MgNi2O3 in P-3m1 / ML-r²SCAN / upper limit of the phonon spectrum: 631 cm^-1